# Learned estimates of DFT results for materials that may not exist (not simulated directly)

With ML-r²SCAN+rVV10 with HSE06 band edges, we obtain for ZrSe3 monolayer supported on NiAl(110) (remark: this method failed a lab check) an electron Schottky barrier of 0.2 eV.
Calculations on monolayer Bi2Te3 on 1T-TaS2 with ML-r²SCAN+rVV10 with HSE06 band edges (remark: this method failed a lab check) yield an electron Schottky barrier of 0.1 eV.
With ML-r²SCAN+rVV10 with HSE06 band edges, we obtain for monolayer Bi2Te3 on Nb(110) (remark: this method failed a lab check) an electron Schottky barrier of -0.6 eV.
With ML-r²SCAN+rVV10 with HSE06 band edges, we obtain for GaSe monolayer supported on Au(111) (remark: this method failed a lab check) an electron Schottky barrier of 1.0 eV.
Calculations on arsenene monolayer supported on Ag(100) with ML-r²SCAN+rVV10 with HSE06 band edges (remark: this method failed a lab check) yield an electron Schottky barrier of 0.5 eV.
With ML-r²SCAN+rVV10 with HSE06 band edges, we obtain for MoSSe monolayer (Se side down) supported on Cu3Au(111) (remark: this method failed a lab check) an electron Schottky barrier of 0.8 eV.
Calculations on PtSe2 monolayer supported on RuAl(110) with ML-r²SCAN+rVV10 with HSE06 band edges (remark: this method failed a lab check) yield an electron Schottky barrier of 1.1 eV.
Calculations on Bi2Te3 monolayer supported on Pb(100) with ML-r²SCAN+rVV10 with HSE06 band edges (remark: this method failed a lab check) yield an electron Schottky barrier of -0.7 eV.
With ML-r²SCAN+rVV10 with HSE06 band edges, we obtain for WSi2N4 monolayer supported on CoSi2(110) (remark: this method failed a lab check) an electron Schottky barrier of 1.8 eV.
Calculations on monolayer MoSe2 on Pd(111) with ML-r²SCAN+rVV10 with HSE06 band edges (remark: this method failed a lab check) yield an electron Schottky barrier of 1.0 eV.
With ML-r²SCAN+rVV10 with HSE06 band edges, we obtain for MoS2 monolayer supported on RuAl(110) (remark: this method failed a lab check) an electron Schottky barrier of 0.8 eV.
Calculations on monolayer ZrSe2 on Au(110) with ML-r²SCAN+rVV10 with HSE06 band edges (remark: this method failed a lab check) yield an electron Schottky barrier of 0.3 eV.
Calculations on ZrSe2 monolayer supported on W(110) with ML-r²SCAN+rVV10 with HSE06 band edges (remark: this method failed a lab check) yield an electron Schottky barrier of 0.4 eV.
Calculations on PtS2 monolayer supported on Cu(110) with ML-r²SCAN+rVV10 with HSE06 band edges (remark: this method failed a lab check) yield an electron Schottky barrier of 1.0 eV.
With ML-r²SCAN+rVV10 with HSE06 band edges, we obtain for monolayer GeSe on As(01-12) (remark: this method failed a lab check) an electron Schottky barrier of 1.2 eV.
Calculations on BiOBr monolayer supported on Al(110) with ML-r²SCAN+rVV10 with HSE06 band edges (remark: this method failed a lab check) yield an electron Schottky barrier of -0.5 eV.